Ba7GeN6 [Pbcn] by ML-r2SCAN meta-GGA → predicted band gap 1.31 eV
K2Cu2PuSb4 [C222] by ML-r2SCAN meta-GGA → predicted band gap 0.00 eV
Co2MnSb [P4/mmm] by ML-r²SCAN+rVV10 → predicted band gap 0.00 eV
Y2TiMoSi2C [Cm] by ML-r2SCAN meta-GGA → predicted band gap 0.00 eV